| Crystal | Space group | Theory | Result |
|---|---|---|---|
| (01-12)-oriented Na₄V₃Sb₄WN₂ surface | R-3m | ML-r²SCAN | work function Φ 3.49 eV |
| Ir₁₆Ni₉Sr₂ | P-1 | ML-r²SCAN | predicted band gap E_g 0.00 eV |